| Crystal | Space group | Case | Theory | Result |
|---|---|---|---|---|
| La4Sc2S9 | P1 | - | ML-r2SCAN+rVV10 and r2SCAN | effective mass of the electron polaron 2.51 m0 |
| Sr6Bi2Mg2Te5 | No. 166 | - | ML-r2SCAN+rVV10 and r2SCAN | integrated intensity of the strongest infrared absorption band 768 km/mol |
| ZrScCuAuO6 | No. 2 | - | ML-r2SCAN meta-GGA | constant-volume specific heat capacity at 298 K 0.391 J/(g K) |
| Cs2Zn3F8 | No. 12 | - | ML-r2SCAN+U shifted to the HSE06 gap | lowest photon energy with direct absorption coefficient α_dir ≥ 10 μm⁻¹ 8.36 eV |
| Zr3MgZn3 | Immm | - | ML-r2SCAN meta-GGA | cohesive energy (E_coh) 3.53 eV per atom |
| BaZnAl3 | No. 107 | - | ML-r2SCAN meta-GGA | single-crystal elastic constant C12 22 GPa |
| In2(GaF4)F | No. 8 | - | ML-r2SCAN+rVV10 | universal anisotropy index A^U 3.6 |
| CaIn2Te2Se2 | No. 5 | - | ML-r2SCAN+rVV10 shifted to the HSE06 gap | lowest photon energy with direct absorption coefficient α_dir ≥ 1 μm⁻¹ 2.53 eV |
| FeSc2HfO6 | No. 1 | - | ML-r2SCAN+U | hole density-of-states effective mass 24.5 m0 |
| K3Al2Te3 | Cmcm | - | ML-r2SCAN+rVV10 | c-axis hole mass m_h,c 0.92 m0 |
| CaZrGeO5 | No. 2 | - | ML-HSEsol | predicted min. direct gap 5.73 eV |
| CaAg2GeTeS3 | P1 | - | ML-r2SCAN+rVV10 | B 35 GPa |
| Sc24Zn3Rh32Pb9 | No. 174 | - | ML-r2SCAN meta-GGA | transverse acoustic velocity 2.46 km/s |
| NCrO4 | No. 46 | - | ML-r2SCAN meta-GGA | formation enthalpy with spin-orbit coupling -0.93 eV per atom |
| LaYAlGe | No. 38 | - | ML-r2SCAN meta-GGA | reflectance at a wavelength of 650 nm 44.9 % |
| Ca2Ga4GeAs2O15 | No. 16 | - | ML-r2SCAN shifted to the HSE06 gap | ideal solar cell efficiency for a 0.5 μm thick absorber with direct absorption only 0.0 % |
| YLaS2 | No. 166 | - | ML-r2SCAN+rVV10 | Im(ε) at 633 nm 2.5 |
| Zn3Sb2As4 | No. 14 | 300 K | ML-r2SCAN+rVV10 | cutoff frequency for 50% of the phonon heat transport 29.7 cm^-1 |
| B12H9GdN2O8 | No. 9 | - | ML-r2SCAN+rVV10 | spacing between the uppermost valence band and the next one of like spin 0.012 eV |
| Cr2CuPtRh4 | C2/m | - | ML-r2SCAN meta-GGA | imaginary part of the interband dielectric function at 5 eV 6.19 |
| HfTa2Al | No. 123 | - | ML-r2SCAN meta-GGA | product of electrical resistivity ρ and carrier mean free path λ 10.7 ×10⁻¹⁶ Ω m² |
| Ba4Pt2O | No. 139 | - | ML-r2SCAN meta-GGA | visible light transmittance of a 10 nm film 53.5 % |
| K3La2AuS4 | R-3m | neutral S vacancy | ML-r2SCAN meta-GGA | M_tot(with vacancy) − M_tot(pristine) 0.003 μB |
| BaMg2Rh2 | P4/mbm | - | ML-r2SCAN meta-GGA | reflectance at a wavelength of 650 nm 52.4 % |